Neither calculated nor measured, every value below is a machine-learned model's estimate of what the named method would find. Some random noise has been added.

The ML-estimated r2SCAN functional places the best-site segregation energy (interface minus semiconductor interior) for the Os/Ge(111) heterointerface hosting an extra Au atom between lattice sites (remark: an idealized interface) at -1.6 eV.
For reference, the ML-estimated r2SCAN interface segregation energy (lowest-energy interface site minus semiconductor bulk site) for In occupying one Ge site where Os (hcp) meets Ge(111) (remark: an idealized interface) is about -0.4 eV.
Checked the ML-estimated r2SCAN+rVV10 relaxed separation work for the Ni(111)/N-ended ε-TaN-type TaN(11-21) interface after the addition of 14.3 C atoms per square nanometre (remark: this method has passed no lab check, and failed one on pairs that react) and got 2.4 J/m².
The short answer is that the ML-estimated r2SCAN+rVV10 work of separation after relaxation for MoSi2(001) (molybdenum disilicide structure) covered first with 1.3e15 C atoms per square centimetre and then with Co(0001) (remark: this method has passed no lab check, and failed one on pairs that react) is about 2.0 J/m2.
In the case of a film of Mo(110) on CaO(110) (rock salt structure) with Cl at a coverage of 1/4 ML at the interface (remark: not checked against measurements), the impurity-modified work of separation from ML-estimated r2SCAN is 0.3 J/m².
In this work, the binding energy (energy released when two neutral defects form a neutral pair) for the nearest-neighbour configuration of F at a site normally held by N and a single Cr interstitial in bulk hexagonal BN at the ML-estimated HSE06 level is 3.4 eV.
For reference, the ML-estimated HSE06 pair stabilization energy (energy saved by combining two neutral defects into a neutral complex) for one Mn atom in place of a host Si atom paired with the W interstitial at nearest-neighbour distance in silicon is about 2.76 eV.
If ML-estimated HSE06 is used for the nearest-neighbour configuration of Sn substituting for W and a single W vacancy in bulk 2H-WS2, the resulting pairing energy (isolated neutral defects minus neutral pair, positive if bound) is 0.56 eV.
For the Au(001)-on-MgGa2O4(001) (spinel structure) interface carrying 4.3 atoms of Mg per square nanometre (remark: not checked against measurements), the relaxed separation energy per unit area at the ML-estimated r2SCAN level of theory is 1.37 J/m².
We report the ML-estimated r2SCAN+rVV10 relaxed interfacial work of separation for the Cu(001)/C-ended WC(0001) (tungsten carbide structure) interface after the addition of 7.8 atoms of C per square nanometre (remark: this method has passed no lab check, and failed one on pairs that react) as 2.0 J/m2.
Based on ML-estimated r2SCAN, the segregation energy (negative when the best interface site is more stable than a site inside the semiconductor) for an interface between TiAl2 and Si(001) containing Bi substituting for Si (remark: an idealized interface) is estimated at -0.4 eV.
With the ML-estimated r2SCAN functional, the relaxed work of separation (cost per unit area of detaching the film, with the impurity on the more favourable face) for Sb(0001)/calcium hexaboride-type YB6(111) with 1.29 ML of Mg between film and substrate (remark: not checked against measurements) works out to 0.53 J/m2.
Based on ML-estimated HSE06, the neutral-pair binding energy (positive when the pair is more stable than its separate neutral parts) for one Hf atom in an interstitial position in the first coordination shell of an interstitial Na atom in Si (Fd-3m) is estimated at about 0.7 eV.
As for the nearest-neighbour pair of the C_Si substitutional defect and one Pt atom in place of a host Si atom in silicon, the binding energy (drop in energy from two distant neutral defects to one neutral pair) with ML-estimated HSE06 comes out at 0.43 eV.
The ML-estimated HSE06 number for the interstitial detachment energy (cost of moving the added interstitial far from the cluster, all species neutral) of interstitial Li trapped by a vacancy with two Sb on neighbouring lattice sites in Si (Fd-3m) is 1.39 eV.
For a single N interstitial placed at the YPb2-on-Si(001) interface (remark: an idealized interface), ML-estimated r2SCAN gives the segregation energy (energy change on moving the dopant from inside the semiconductor to its most stable interface site) as about -2.7 eV.
